Machine-learning estimates for materials that may not exist (not simulated directly).

Q: What does ML-DFT (r2SCAN) give for Au1 Cu2 Yb2 (#127)?
A: The imaginary part of the interband dielectric function at 0.5 eV is 101.

Task: estimate the ML-DFT (r2SCAN) result for Sr2YSi6 (Pnma).
Answer: imaginary part of the interband dielectric function at 0.5 eV 59

Task: estimate the ML-DFT (r2SCAN) result for Mn1 Rh1 Zn6 (#123).
Answer: imaginary part of the interband dielectric function at 0.5 eV 58

Task: estimate the ML-r²SCAN+rVV10 result for Ba5 I4 Mn1 (#87).
Answer: imaginary part of the interband dielectric function at 0.5 eV 14.1

Q: What does ML-DFT (r2SCAN) give for Nd1 Tm1 Zn1 (#189)?
A: The imaginary part of the interband dielectric function at 0.5 eV is 63.

Task: estimate the ML-DFT (r2SCAN) result for Sr2MgAg4Al3 (P-4m2).
Answer: imaginary part of the interband dielectric function at 0.5 eV 87

Q: What does ML-DFT (r2SCAN) give for Co1 Pt4 Rh3 Sr2 (#115)?
A: The imaginary part of the interband dielectric function at 0.5 eV is 77.

Task: estimate the ML-DFT (r2SCAN) result for N1 Zr4 (#65).
Answer: imaginary part of the interband dielectric function at 0.5 eV 48

Q: What does ML-DFT (r2SCAN) give for Ag4 Ir2 Rh3 (#12)?
A: The imaginary part of the interband dielectric function at 0.5 eV is 129.

Q: What does ML-r²SCAN+rVV10 give for Bi2 Nb3 Te6 (#112)?
A: The imaginary part of the interband dielectric function at 0.5 eV is 11.9.

Task: estimate the ML-DFT (r2SCAN) result for La6 Mg4 N8 Sc12 Sr3 (#8).
Answer: imaginary part of the interband dielectric function at 0.5 eV 52

Task: estimate the ML-DFT (r2SCAN) result for HfNiAuAl (P-3m1).
Answer: imaginary part of the interband dielectric function at 0.5 eV 28.6

Q: What does ML-DFT (r2SCAN) give for Al2 In2 Y7 (#12)?
A: The imaginary part of the interband dielectric function at 0.5 eV is 56.

Task: estimate the ML-DFT (r2SCAN) result for Ag1 Au4 Ca1 Mg2 (#166).
Answer: imaginary part of the interband dielectric function at 0.5 eV 79

Task: estimate the ML-DFT (r2SCAN) result for Fe4 Ir1 Mn1 (#216).
Answer: imaginary part of the interband dielectric function at 0.5 eV 69

Q: What does ML-DFT (r2SCAN) give for Ag2 La5 Si2 (#64)?
A: The imaginary part of the interband dielectric function at 0.5 eV is 71.